{"formula": "AlB2-type YSi2 (10-10) on a SiGe (110) substrate", "xc": "ML-r²SCAN+rVV10", "interfacial dipole [eV]": -0.21}
{"formula": "C2/c ZrMo2O8(001) on Pnma LaYO3(110)", "xc": "ML-r²SCAN+rVV10", "interfacial dipole [eV]": 2.56}
{"formula": "Fm-3m RbCl(110) on I-42d ZnGeAs2(110), fit 2", "xc": "ML-r²SCAN+rVV10", "interfacial dipole [eV]": -1.71}
{"formula": "AlN (10-10) on an InSe (0001) (P63/mmc) substrate", "xc": "ML-r²SCAN+rVV10", "interfacial dipole [eV]": 0.33}
{"formula": "Zr (0001) on a CaO (100) substrate, coincidence cell 2", "xc": "ML-r²SCAN+rVV10", "interfacial dipole [eV]": 3.49}
{"formula": "PbSe (100) on a CaNb2O6 (100) substrate", "xc": "ML-r²SCAN+rVV10", "interfacial dipole [eV]": 2.37}
{"formula": "TaB (010) on a MgSiN2 (100) substrate", "xc": "ML-r²SCAN+rVV10", "interfacial dipole [eV]": 0.89}
{"formula": "TaN (11-20) (P-62m) on a ScAlN2 (010) [wurtzite (10-10)] substrate", "xc": "ML-r²SCAN+rVV10", "interfacial dipole [eV]": 2.97}
{"formula": "InSe (0001) (P-6m2) on a SrTiO3 (100) substrate", "xc": "ML-r²SCAN+rVV10", "interfacial dipole [eV]": -0.18}
{"formula": "Fm-3m TmN(100) on Fm-3m YN(100)", "xc": "ML-r²SCAN+rVV10", "interfacial dipole [eV]": 0.20}
{"formula": "Pt2B (0001) on a MgSe2 (100) substrate", "xc": "ML-r²SCAN+rVV10", "interfacial dipole [eV]": 0.48}
{"formula": "Au2O3 (100) on an Ag2GeO3 (011) substrate", "xc": "ML-r²SCAN+rVV10", "interfacial dipole [eV]": 0.81}
{"formula": "Fm-3m Li3Sb(111) on Fm-3m BaF2(111)", "xc": "ML-r²SCAN+rVV10", "interfacial dipole [eV]": 1.04}
{"formula": "P213 CoSi(110) on P63mc GaN(11-20)", "xc": "ML-r²SCAN+rVV10", "interfacial dipole [eV]": 0.80}
{"formula": "RuAs2 (010) on a ZnSe (110) substrate", "xc": "ML-r²SCAN+rVV10", "interfacial dipole [eV]": 0.01}
{"formula": "Mg (0001) on a CuGaS2 (103) substrate", "xc": "ML-r²SCAN+rVV10", "interfacial dipole [eV]": -1.10}
{"formula": "ZnPtF6 (01-12) on an In2Si2O7 (110) substrate", "xc": "ML-r²SCAN+rVV10", "interfacial dipole [eV]": 0.93}
{"formula": "B6P (01-12) on a KTbS2 (10-14) substrate", "xc": "ML-r²SCAN+rVV10", "interfacial dipole [eV]": 1.98}
{"formula": "Fm-3m Al(110) on Pnma SrCaSn(001)", "xc": "ML-r²SCAN+rVV10", "interfacial dipole [eV]": 1.67}
{"formula": "ZrRh3 (110) on a CuInSe2 (110) substrate, coincidence cell 2", "xc": "ML-r²SCAN+rVV10", "interfacial dipole [eV]": -0.31}
{"formula": "Pb (111) on a cubic ZnS (110) substrate", "xc": "ML-r²SCAN+rVV10", "interfacial dipole [eV]": -0.95}
{"formula": "TiSe2 (0001) on a SrTiO3 (110) substrate", "xc": "ML-r²SCAN+rVV10", "interfacial dipole [eV]": 0.09}
{"formula": "P4/nmm BiOF(001) on F-43m CdS(110)", "xc": "ML-r²SCAN+rVV10", "interfacial dipole [eV]": -0.86}
{"formula": "InGaAs2 (100) [zincblende (110)] on a SrF2 (111) substrate", "xc": "ML-r²SCAN+rVV10", "interfacial dipole [eV]": 1.17}
{"formula": "Pm-3n Nb3Sn(100) on Pnna GeAsSe(001)", "xc": "ML-r²SCAN+rVV10", "interfacial dipole [eV]": -1.41}
{"formula": "V3Sb (100) on a ZnFe2O4 (100) substrate", "xc": "ML-r²SCAN+rVV10", "interfacial dipole [eV]": -2.17}
{"formula": "CaCl2 (010) on a MgCO3 (10-14) substrate", "xc": "ML-r²SCAN+rVV10", "interfacial dipole [eV]": 1.02}
{"formula": "SrSe (100) on an InBO3 (10-14) substrate", "xc": "ML-r²SCAN+rVV10", "interfacial dipole [eV]": -1.05}
{"formula": "Cmcm BaPd(010) on P42/nmc HfO2(001)", "xc": "ML-r²SCAN+rVV10", "interfacial dipole [eV]": -1.46}
{"formula": "Na (100) on a Te (10-10) substrate", "xc": "ML-r²SCAN+rVV10", "interfacial dipole [eV]": -1.82}
{"formula": "CaF2 (111) on a Bi2O2Te (101) substrate", "xc": "ML-r²SCAN+rVV10", "interfacial dipole [eV]": -0.08}
{"formula": "PrSF (001) on a NaBr (100) substrate", "xc": "ML-r²SCAN+rVV10", "interfacial dipole [eV]": 0.89}